Q: What does ML-r²SCAN+rVV10 with HSE06 band edges give for a Mg dopant on a Pr site (Mg$_{Pr}$) in cubic Na1 Pr1 Te2 in No. 227 (remark: further charges may be stable; 4f levels left out)?
A: The (-1/0) acceptor level above the valence band is 0.18 eV.

Q: What does ML-r²SCAN+rVV10 with HSE06 band edges give for Zn on Ga's site in Ga3AlSb4 in P-43m (remark: further charges may be stable)?
A: The (-1/0) acceptor level above the valence band is 0.00 eV.

Q: What does ML-hybrid DFT (HSE06) give for V on Sn's site in Cu2MgSnS4 in I-42m (remark: further charges may be stable)?
A: The (-1/0) acceptor level above the valence band is 0.63 eV.

Q: What does ML-r²SCAN+rVV10 with HSE06 band edges give for a Mg dopant on an Y site (Mg$_{Y}$) in monoclinic Sb1 Se3 Y1 in No. 11 (remark: further charges may be stable)?
A: The (-1/0) acceptor level above the valence band is 0.03 eV.